ML estimates for materials that may not exist (not calculations)

Task: estimate the ML-DFT-HSE06 result for La2HfMg3Si2N8 (P21/c).
Answer: electronic polarisability 29 Å³ per formula unit

Task: estimate the ML-DFT-HSE06 result for KCu₂I₃ (Cmcm).
Answer: electronic polarisability 23 Å³ per formula unit

Task: estimate the ML-DFT-r2SCAN result for CaCd(CO₃)₂ (R3̄).
Answer: electronic polarisability 11 Å³ per formula unit

Task: estimate the ML-r2SCAN+U and HSE06 result for FeV(As₂O₇)₂ (P1).
Answer: electronic polarisability 31 Å³ per formula unit

Task: estimate the ML-DFT-HSE06 result for BaSrMgWO6 (Cm).
Answer: electronic polarisability 15 Å³ per formula unit

Q: What does ML-DFT-r2SCAN give for Cs₂CdV₂O₆F₂ (Cm)?
A: The electronic polarisability is 23 Å³ per formula unit.

Task: estimate the ML-DFT-HSE06 result for Ra₂Pr₃ErSn₃O₁₄ (P2₁/c).
Answer: electronic polarisability 40 Å³ per formula unit

Task: estimate the ML-DFT-r2SCAN result for Tl3La9O2S13 (P-1).
Answer: electronic polarisability 85 Å³ per formula unit

Q: What does ML-DFT-HSE06 give for Rb₂CeNi₃S₆ (Fmmm)?
A: The electronic polarisability is 43 Å³ per formula unit.

Task: estimate the ML-DFT-r2SCAN result for AcOBr (P4/nmm).
Answer: electronic polarisability 9 Å³ per formula unit

Task: estimate the ML-DFT-HSE06 result for Sr₃InGaO₆ (R3̄c).
Answer: electronic polarisability 17 Å³ per formula unit

Q: What does ML-r2SCAN+U and HSE06 give for VSc₂O₅ (Pbam)?
A: The electronic polarisability is 12 Å³ per formula unit.

Task: estimate the ML-DFT-HSE06 result for CaCd₂MoP₄ (Pmn2₁).
Answer: electronic polarisability 32 Å³ per formula unit

Q: What does ML-DFT-HSE06 give for ZnCaO₂ (Pnma)?
A: The electronic polarisability is 5.6 Å³ per formula unit.

Task: estimate the ML-DFT-HSE06 result for Y₆Mg₂In₂IrO₁₈ (P2₁/c).
Answer: electronic polarisability 40 Å³ per formula unit

Q: What does ML-DFT-r2SCAN give for HfZr₂N₄ (P6₃/mmc)?
A: The electronic polarisability is 16 Å³ per formula unit.

Q: What does ML-r2SCAN+U and HSE06 give for Hg4Mn2O7 (Cmce)?
A: The electronic polarisability is 29 Å³ per formula unit.

Task: estimate the ML-DFT-HSE06 result for Sr₆MgZr(BO₃)₆ (R3̄).
Answer: electronic polarisability 38 Å³ per formula unit

Task: estimate the ML-DFT-HSE06 result for YbHCl (P4/nmm).
Answer: electronic polarisability 6.4 Å³ per formula unit

Q: What does ML-r2SCAN and PBEsol+U give for Ag₂B₂Te₃Se (C2)?
A: The electronic polarisability is 34 Å³ per formula unit.

Task: estimate the ML-DFT-HSE06 result for BaLa₂InAgO₆ (P1̄).
Answer: electronic polarisability 22 Å³ per formula unit

Task: estimate the ML-DFT-HSE06 result for TeS (P1).
Answer: electronic polarisability 11 Å³ per formula unit

Task: estimate the ML-r2SCAN+U and HSE06 result for SrZnHgF₆ (P312).
Answer: electronic polarisability 10 Å³ per formula unit

Task: estimate the ML-DFT-HSE06 result for Sn4TeW6Se12S10 (P-6m2).
Answer: electronic polarisability 85 Å³ per formula unit